Estimates from a network trained on simulations for known or invented materials (not calculations)

## amorphous As75Nb25 oxynitride with 23% N
ML-r2SCAN meta-GGA results
remark: a learned potential made the glass
per-atom formation energy: -1.68 eV/atom

## non-crystalline Ga8As29Te63
ML-r²SCAN+D3 results
remark: a learned potential made the glass
per-atom formation energy: 0.04 eV/atom

## non-crystalline Ga33Sb10Te12Se45
ML-r²SCAN+D3 results
remark: a learned potential made the glass
per-atom formation energy: -0.45 eV/atom

## non-crystalline As55Sb21S24
ML-r²SCAN+D3 results
remark: a learned potential made the glass
per-atom formation energy: 0.03 eV/atom

## non-crystalline 93.6SiO2·3.2La2O3·3.2Sc2O3
ML-r2SCAN meta-GGA results
remark: a learned potential made the glass
per-atom formation energy: -3.00 eV/atom

## non-crystalline Ge29Sb9Te14Se48
ML-r²SCAN+D3 results
remark: a learned potential made the glass
per-atom formation energy: -0.12 eV/atom

## amorphous Sb14Si5Se48Te33
ML-r²SCAN+D3 results
remark: a learned potential made the glass
per-atom formation energy: -0.06 eV/atom

## non-crystalline 62.1SiO2·24.1La2O3·13.8Al2O3
ML-r2SCAN meta-GGA results
remark: a learned potential made the glass
per-atom formation energy: -3.28 eV/atom

## amorphous Si37Sc34Al29 oxide
ML-r2SCAN meta-GGA results
remark: a learned potential made the glass
per-atom formation energy: -3.23 eV/atom

## non-crystalline Ge14Sb9Te21Se12S44
ML-r²SCAN+D3 results
remark: a learned potential made the glass
per-atom formation energy: -0.13 eV/atom

## non-crystalline Ge11Si4Te85
ML-r²SCAN+D3 results
remark: a learned potential made the glass
per-atom formation energy: 0.09 eV/atom

## non-crystalline Si0.53Sr0.35Ta0.12O1.374N0.224
ML-r2SCAN meta-GGA results
remark: a learned potential made the glass
per-atom formation energy: -2.80 eV/atom

## non-crystalline Ge19Se57S24
ML-r²SCAN+D3 results
remark: a learned potential made the glass
per-atom formation energy: -0.09 eV/atom

## non-crystalline As25Sb22S53
ML-r²SCAN+D3 results
remark: a learned potential made the glass
per-atom formation energy: -0.11 eV/atom

## non-crystalline Al0.75Si0.2La0.05O1.35N0.167
ML-r2SCAN meta-GGA results
remark: a learned potential made the glass
per-atom formation energy: -2.88 eV/atom

## non-crystalline Ge18As32S50
ML-r²SCAN+D3 results
remark: a learned potential made the glass
per-atom formation energy: -0.12 eV/atom

## non-crystalline Si0.9Mg0.06Y0.04O1.752N0.112
ML-r2SCAN meta-GGA results
remark: a learned potential made the glass
per-atom formation energy: -2.80 eV/atom

## non-crystalline 86.5SiO2·9.4SrO·4.2Sc2O3
ML-r2SCAN meta-GGA results
remark: a learned potential made the glass
per-atom formation energy: -3.01 eV/atom

## amorphous Si68Mg23Ti9 oxynitride with 12% N
ML-r2SCAN meta-GGA results
remark: a learned potential made the glass
per-atom formation energy: -2.68 eV/atom

## non-crystalline Ge15As18Te67
ML-r²SCAN+D3 results
remark: a learned potential made the glass
per-atom formation energy: 0.10 eV/atom

## non-crystalline 71.8SiO2·21.2Sc2O3·7.1La2O3
ML-r2SCAN meta-GGA results
remark: a learned potential made the glass
per-atom formation energy: -3.25 eV/atom

## non-crystalline Ga14Te65S21
ML-r²SCAN+D3 results
remark: a learned potential made the glass
per-atom formation energy: -0.11 eV/atom

## non-crystalline Ga36Si64
ML-r²SCAN+D3 results
remark: a learned potential made the glass
per-atom formation energy: -0.50 eV/atom

## amorphous Si54Sc46 oxynitride with 17% N
ML-r2SCAN meta-GGA results
remark: a learned potential made the glass
per-atom formation energy: -2.91 eV/atom

## amorphous Si85Ta15 oxide
ML-r2SCAN meta-GGA results
remark: a learned potential made the glass
per-atom formation energy: -2.93 eV/atom

## non-crystalline Ge23As5Se72
ML-r²SCAN+D3 results
remark: a learned potential made the glass
per-atom formation energy: -0.13 eV/atom

## amorphous Al51Si39Mg10 oxide
ML-r2SCAN meta-GGA results
remark: a learned potential made the glass
per-atom formation energy: -3.01 eV/atom

## amorphous Si43Al41Y10Ti6 oxynitride with 36% N
ML-r2SCAN meta-GGA results
remark: a learned potential made the glass
per-atom formation energy: -2.38 eV/atom

## amorphous Si74Y17Ta9 oxide
ML-r2SCAN meta-GGA results
remark: a learned potential made the glass
per-atom formation energy: -3.05 eV/atom

## amorphous Al88Si12 oxide
ML-r2SCAN meta-GGA results
remark: a learned potential made the glass
per-atom formation energy: -3.09 eV/atom

## amorphous Sr62Si25Mg13 oxynitride with 23% N
ML-r2SCAN meta-GGA results
remark: a learned potential made the glass
per-atom formation energy: -2.51 eV/atom

## non-crystalline 71SiO2·16.8La2O3·12.3Al2O3
ML-r2SCAN meta-GGA results
remark: a learned potential made the glass
per-atom formation energy: -3.19 eV/atom